Crystal, Space group, Case, Theory, Remark, Transition level above valence band (0/-1) [eV]
Sr2AsF, Fd-3m, Va_F defect, ML-HSE06, further charges may be stable, 1.7
BeSiN2, Pna21, Li on Be's site, ML-r²SCAN with HSE06 band edges, further charges may be stable, 1.1
Ba4CdO5, I4/m, Li_Cd defect, ML-r²SCAN with HSE06 band edges, further charges may be stable, 0.5
CsBaAs, F-43m, Va_As defect, ML-DD-RSH-CAM, further charges may be stable, 2.2
BeAl2C2, P-3m1, Al_C defect, ML-HSE06, further charges may be stable, 1.3
silicon diselenide, I-42d, Fe_Si defect, ML-r²SCAN+rVV10 with HSE06 band edges, further charges may be stable, 0.9
BeZnSi2As4, I-4, Co on As's site, ML-HSE06, further charges may be stable, 0.5
TeSe3O, P1, Zr on O's site, ML-HSE06, further charges may be stable, 1.0
ZnRh2Se4, Fd-3m, Mn_Rh defect, ML-r²SCAN with HSE06 band edges, further charges may be stable, 0.8
Ag4CdGe2S7, Cc, Va_Ge defect, ML-r²SCAN with HSE06 band edges, further charges may be stable, 1.2
kesterite AgCuZnSnSe4, -, P_Se defect, ML-r²SCAN+rVV10 with HSE06 band edges, further charges may be stable, 0.3
SbAs7S6, Pm, N_S defect, ML-r²SCAN+rVV10 with HSE06 band edges, further charges may be stable, 0.6
LiBe3O2(BO3), P2_1, Va_B defect, ML-HSE06, further charges may be stable, 2.9
silicon, Fd-3m, Al_Si defect, ML-r²SCAN, further charges may be stable, 0.1
Mg3SeSO9, P1, Cu_Mg defect, ML-HSE06, further charges may be stable, 3.6
Te2O3F2, P-1, N_Te defect, ML-r²SCAN+rVV10 with HSE06 band edges, further charges may be stable, 1.5
copper gallium oxide, R-3m, Ti_Cu defect, ML-HSE06, further charges may be stable, 2.5
Y3IrSe6, R-3, Ir on Y's site, ML-r²SCAN with HSE06 band edges, further charges may be stable, 0.8
GaAlSb2, I-42d, Sn on Sb's site, ML-HSE06, further charges may be stable, 0.1
calcium sulfide, Fm-3m, Li_Ca defect, ML-r²SCAN with HSE06 band edges, further charges may be stable, 0.5
CdZn3S4, P-43m, P on S's site, ML-r²SCAN with HSE06 band edges, further charges may be stable, 1.0
CaZrV2O8, I-4m2, N_O defect, ML-r²SCAN with HSE06 band edges, further charges may be stable, 2.0
ordered W0.5Mo0.5S2, Cmm2, H_i defect, ML-r²SCAN+rVV10 with HSE06 band edges, further charges may be stable, 1.2
SrO2, C2/c, N on O's site, ML-r²SCAN with HSE06 band edges, further charges may be stable, 3.1